ML estimates for real and hypothetical materials

Sc<sub>3</sub>NbOs<sub>8</sub> in P3; ML-r²SCAN; Debye temperature 303 K
Y<sub>2</sub>Ru<sub>2</sub>Si<sub>2</sub>B in C2/m; ML-r²SCAN; absorption of a small sphere in water (400 to 700 nm) 13.3 μm²/μm³
Y<sub>2</sub>PtCu<sub>2</sub> in P2<sub>1</sub>/m; ML-r²SCAN; spin polarisation at Fermi level 3 %
Ca<sub>2</sub>AuSi in R3m; ML-r2SCAN+rVV10; states at Fermi level 0.598 per eV per atom
Ge<sub>7</sub>H<sub>6</sub>FNO in P2<sub>1</sub>/c; ML-r2SCAN + spin-orbit coupling; valence spin splitting 0.00 meV
CsInP<sub>2</sub>S<sub>6</sub> in P2<sub>1</sub>/c; ML-r2SCAN+rVV10; elastic constant (C66) 11.2 GPa
Ba<sub>16</sub>Mg<sub>4</sub>CuRh in R-3m; ML-r²SCAN; interband ε2 (0.5 eV) 56
Cr<sub>2</sub>MgTiO in Pmm2; ML-r²SCAN; reflectance (633 nm) 51.1 %
MgTi<sub>4</sub>InN<sub>2</sub> in P2/m; ML-r²SCAN; states at Fermi level 0.552 per eV per atom
monoclinic C12H9Cl2CuB3S in No. 9; ML-r2SCAN+rVV10 shifted to the HSE06 gap; refractive index at 589 nm 2.07
LaH2F in R-3m; ML-r2SCAN+rVV10; hole density of states mass 1.18 m_e
Ba2CeMnO5 in Cmc21; ML-r2SCAN+U shifted to the HSE06 gap; efficiency of an ideal solar cell 0.5 μm thick by direct absorption 7.1 %
C12H12F4I2N2 in P-1; ML-r2SCAN+rVV10 shifted to the HSE06 gap; estimated onset above band gap 0.088 eV
SrMgFe<sub>4</sub>O<sub>8</sub> in P-31m; ML-HSE06; lead of parallel spins over the best other order -294 meV per magnetic atom
CeTeBr in P4/nmm, temp. 300 K; ML-r2SCAN+rVV10; median free path (heat carriers) 10.8 nm
CsRbPa<sub>2</sub>H<sub>4</sub>Br<sub>8</sub>Cl<sub>8</sub> in Cc; ML-r2SCAN+rVV10 shifted to the HSE06 gap; estimated onset above band gap 0.105 eV
ZnBiVO<sub>5</sub> in Pbca, (010) surface plane; ML-r²SCAN; filled surface states above valence top 0.230 eV
Zr<sub>3</sub>Hf<sub>4</sub>Si<sub>4</sub> in Immm; ML-r²SCAN; width of hyperbolic range 0.000 eV
NbCuAuZn in Pmmm; ML-r²SCAN; universal anisotropy index 2.35
TiSi<sub>2</sub>(001) (Fddd) on an orthorhombic Sr<sub>2</sub>GeSe<sub>4</sub>(100) substrate, lattice match 2; ML-r2SCAN+rVV10 with HSE06 band edges (remark: this method failed a lab check); hole barrier 2.00 eV
Ce<sub>2</sub>V<sub>2</sub>C<sub>3</sub> in C2/m; ML-r²SCAN; interband ε2 (1.25 eV) 28.0
La<sub>2</sub>AgAl<sub>3</sub>Sb<sub>4</sub> in P-4m2; ML-r2SCAN+rVV10; lowest plasmon 13.4 eV
SrCaHg<sub>2</sub>Mo<sub>4</sub>O<sub>16</sub> in I4mm; ML-r²SCAN; magnetic moment 0.000 μB/atom
hexagonal AlB<sub>2</sub>(0001) on a tetragonal WSi<sub>2</sub>(101) substrate; ML-r2SCAN+rVV10; contact potential 0.49 eV
orthorhombic Ag<sub>2</sub>BaSnS<sub>4</sub>(001) with a tetragonal CuGaS<sub>2</sub>(101) overlayer; ML-r2SCAN+rVV10 with HSE06 band edges; conduction offset (film less substrate) 0.52 eV
GaFe<sub>4</sub>Ag in F-43m; ML-r²SCAN; interband ε2 (5 eV) 6.68
Y<sub>5</sub>SiRh<sub>2</sub>Se<sub>7</sub> in P-42m; ML-r²SCAN; transverse sound speed 2.53 km/s
YRh2Zn5 in Immm; ML-r²SCAN; absorption of a small sphere in water (400 to 700 nm) 20.2 μm²/μm³
Pd<sub>2</sub>Au<sub>5</sub>In<sub>4</sub> in P2/m; ML-r²SCAN; unscreened plasma energy of free electrons 5.93 eV
Rb<sub>2</sub>NaLi<sub>3</sub>N<sub>2</sub> in Pm; ML-r2SCAN+rVV10 shifted to the HSE06 gap; birefringence at long wavelengths 0.166
Mo<sub>4</sub>Rh<sub>3</sub>Ir<sub>2</sub> in C2/m; ML-r²SCAN; resistivity times mean free path along best axis 7.7 ×10⁻¹⁶ Ω m²
Zr<sub>5</sub>TiGa<sub>10</sub>Si<sub>28</sub>Au<sub>28</sub> in Amm2; ML-r²SCAN; density 9.8 g/cm³